Estimated by a model fitted to DFT

BN in F-43m, Lu at a B site next to a Mn_i interstitial
functional: ML-HSE06
stabilization energy of the pair in Lu_B(0) + Mn_i(+2) → Lu_B–Mn_i(+2): 0.79 eV

ferroelectric orthorhombic HfO2, Lu_Hf-Na_i complex
functional: ML-HSE06
Fermi-level-dependent binding energy at the conduction band's bottom: 0.14 eV

θ-Al2O3, Mg occupying one Al site and Mg substituting for Al on neighbouring sites
functional: ML-HSE06
binding energy (positive if they attract) (Fermi level at mid-gap): -0.52 eV

wurtzite GaN in P63mc, Mn_Ga-C_i complex
functional: estimated HSE06
energy gain upon Mn_Ga(-1) + C_i(+1) → Mn_Ga–C_i(0): 1.58 eV

3C-SiC, nearest-neighbor pair of interstitial Cr and Bi in place of one C atom
functional: estimated HSE06
complex binding energy for total charge 0: 0.65 eV

Hf0.5Zr0.5O2 in hafnia's polar orthorhombic form, with Hf and Zr in alternate (001) planes, Br_O-Y_Hf pair
functional: ML-estimated HSE06
binding energy (Fermi level at the host's own trapped hole's level): 0.35 eV

wurtzite AlN, complex of Zr in place of one Al atom and interstitial Ni
functional: surrogate HSE06
binding energy (Fermi level at the conduction band's bottom): 0.91 eV

c-In2O3, Ca_In substitution paired with an extra, interstitial Fe atom
functional: surrogate HSE06
binding energy (positive if they attract) (Ca_In(-1) + Fe_i(+1) → Ca_In–Fe_i(0)): 0.73 eV

diamond cubic Si in Fd-3m, Ge on Si's site next to interstitial Ni
functional: ML-HSE06
binding energy (positive if they attract) (Fermi level at the conduction band's bottom): -0.07 eV

SiGe, ordered as zinc blende (the real alloy is random), substitutional Bi on the Si sublattice paired with P in place of one Ge atom
functional: estimated HSE06
fixed-charge binding energy (q = +2): -0.26 eV

quartz-type GeO2, nearest-neighbor pair of substitutional N on the O sublattice and Cd on the Ge site
functional: estimated HSE06
binding energy (positive if they attract) (between neutral defects): 2.38 eV

CuAu-I ordered GaInAs2, phosphorus-on-indium substitution neighboring an interstitial vanadium atom, ordered alloy structure
functional: ML-HSE06 hybrid DFT
binding energy (positive = bound) for P_In^0 + vanadium_i^1+ → (P_In-vanadium_i)^1+: 1.08 eV

cassiterite (SnO2), S-on-O substitution paired with the Ta-on-Sn substitution at nearest-neighbour distance
functional: surrogate HSE06
binding energy in the neutral charge state: -0.14 eV

β-Si3N4, nearest-neighbour configuration of the As_Si substitutional defect and a single Ti atom replacing Si
functional: ML-HSE06
pair binding energy at total charge 0: 0.82 eV

monoclinic ZrO2, extra, interstitial Ni atom beside a Ga_Zr substitution
functional: ML-estimated HSE06
binding energy with the Fermi level at mid-gap: 0.94 eV

low quartz (SiO2), one Ca atom in place of a host Si atom immediately neighbouring the Li_i defect
functional: ML-estimated HSE06
binding energy, neutral complex from neutral partners: 7.06 eV

diamond, Mg replacing a C atom next to Ti replacing a C atom
functional: ML-predicted HSE06
equilibrium binding energy at mid-gap: 3.99 eV

zinc-blende GaSb in F-43m, K_i defect paired with an extra H atom between lattice sites at nearest-neighbour distance
functional: ML-predicted HSE06
association energy for H_i(+1) + K_i(+1) → H_i–K_i(+2): -0.05 eV

wurtzite ZnO, Cr_i-Mn_i pair
functional: surrogate HSE06
complex binding energy with E_F at the valence band's top: -2.47 eV

tetragonal SrTiO3 in I4/mcm, Zn_Ti substitution beside W substituting for Ti
functional: ML-HSE06
fixed-charge binding energy for W_Ti(+2) + Zn_Ti(-2) → W_Ti–Zn_Ti(0): 0.23 eV

diamond-cubic Ge in Fd-3m, Si on Ge's site next to Sn on Ge's site
functional: ML-estimated HSE06
binding energy (positive if they attract) (Fermi level at the conduction band's bottom): 0.01 eV

alpha-SnO, Na_Sn-Fe_i complex
functional: ML-predicted HSE06
fixed-charge binding energy (q = +1): 0.9 eV

β-Ga2O3, substitutional Sr on the Ga sublattice next to an extra, interstitial Cu atom
functional: ML-predicted HSE06
binding energy evaluated at mid-gap: 0.83 eV

zinc-blende GaAs in F-43m, first-neighbour pair formed by the Cd_Ga substitutional defect and one Be atom in place of a host Ga atom
functional: ML-predicted HSE06
binding energy of the pair in charge state -2: -0.24 eV